Machine-learning estimates, not calculations

polar orthorhombic hafnium dioxide in Pca2_1, no. 29, Be_i-Ti_Hf associate; ML-estimated HSE06; binding energy (positive if they attract) (Ti_Hf(-2) + Be_i(0) → Ti_Hf–Be_i(-2)): 0.44 eV